Rough figures, taken from calculations and perturbed at random

Q: What does approximate HSE06 give for Si occupying one B site and an empty N lattice site side by side in bulk hexagonal BN (remark: Si_B–v_N(0) has rearranged away from the named sites)?
A: The thermodynamic +1/0 level above the valence band is 2.06 eV.

Task: estimate the approximate HSE06 result for the Al_Hf-La_Hf pair in monoclinic HfO2 (remark: the host may rearrange around Al_Hf–La_Hf(0)).
Answer: charge-conserving binding energy for Al_Hf(0) + La_Hf(0) → Al_Hf–La_Hf(0) 2.18 eV

Q: What does approximate HSE06 give for interstitial Ag diffusion in GaN [P63mc] (wurtzite, charge +1)?
A: The migration barrier (within the (0 0 1) plane) is 0.8 eV.

Task: estimate the approximate HSE06 result for a single La atom replacing Zr with Mg occupying one Hf site as its nearest neighbour in HfZrO4 [Pc] (an ordered alloy) (remark: the host may rearrange around La_Zr–Mg_Hf(+1); the host may rearrange around Mg_Hf(+1); a lower state of Mg_Hf(+1) may be missing).
Answer: binding energy (positive if they attract) (La_Zr(0) + Mg_Hf(+1) → La_Zr–Mg_Hf(+1)) 1.04 eV

Task: estimate the approximate HSE06 result for F on O's site next to Li on Ga's site in β-Ga2O3 [C2/m].
Answer: transition level above valence band (+1/0) 1.14 eV

Task: estimate the approximate HSE06 result for Hf at an Al site next to a missing O atom in θ-Al2O3.
Answer: distance of the +1/0 level below the conduction band 2.23 eV

Task: estimate the approximate HSE06 result for the N_Se substitutional defect as a nearest neighbour of the Re_W substitutional defect in bulk 2H-WSe2 (remark: the donor level of Re_W is probably too deep).
Answer: binding energy with the Fermi level at the valence band's top -0.56 eV

Q: What does approximate HSE06 give for O substituting for C beside Ga replacing a Si atom in 4H-SiC [P63mc]?
A: The energy gain upon Ga_Si(-1) + O_C(+1) → Ga_Si–O_C(0) is 0.99 eV.

Task: estimate the approximate HSE06 result for the Sr_La-V_La complex in rhombohedral LaAlO3 (remark: Sr_La–v_La(-2) has rearranged away from the named sites; the host may rearrange around Sr_La–v_La(-2)).
Answer: fixed-charge binding energy for Sr_La(-1) + v_La(-1) → Sr_La–v_La(-2) 0.37 eV

Task: estimate the approximate r2SCAN result for interstitial Ag diffusion in ZnO [P63mc] (wurtzite, charge +1).
Answer: rate-limiting migration barrier (within the (0 0 1) plane) 0.65 eV

Q: What does approximate HSE06 give for the B_Al-C_N pair in wurtzite AlN?
A: The binding energy with the Fermi level at the conduction band's bottom is 0.07 eV.

Task: estimate the approximate r2SCAN result for C_O + V_O complex with charge 0 in ZrO2 [P21/c] (monoclinic).
Answer: rate-limiting migration barrier (along [0 1 0]) 2.7 eV